Machine-learning estimates, not calculations

| Crystal | Theory | Remark | Interface separation energy [J m⁻²] |
|---|---|---|---|
| TaN(10-10) [P-6m2]/NbIr(101) | ML-predicted r2SCAN+rVV10 | - | 3.18 |
| TaB2(10-11)/Nb2Se3(10-1) | ML-predicted r2SCAN+rVV10 | - | 0.82 |
| PtIn2(110)/Cu2SnS3(010) | ML-predicted r2SCAN+rVV10 | this method failed a lab check: work of separation | 1.19 |
| Nb3Te(110)/Nb2AlC(0001) | ML-predicted r2SCAN+rVV10 | - | 4.5 |
| Hf5Al3N(10-10)/TbMg(100) | ML-predicted r2SCAN+rVV10 | - | 2.55 |
| Zr5Ge3(10-10)/HfB2(0001) | ML-predicted r2SCAN+rVV10 | - | 5.01 |
| Pm-3m ZrRu(111) on R-3m Ba3P2O8(0001) | ML-predicted r2SCAN+rVV10 | this method failed a lab check: work of separation | 0.9 |
| LaMg2(100)/Re(10-11) | ML-predicted r2SCAN+rVV10 | - | 3.07 |
| WP2(010)/Te(10-10) | ML-predicted r2SCAN+rVV10 | this method failed a lab check: work of separation | 0.34 |
| WC(10-10)/Ti2N(210) | ML-predicted r2SCAN+rVV10 | - | 5.21 |
| V(110)/SiO2(100) [P41212] | ML-predicted r2SCAN+rVV10 | this method failed a lab check: work of separation | 3.14 |
| ZrGe2(021)/ZrW2(110) | ML-predicted r2SCAN+rVV10 | - | 3.91 |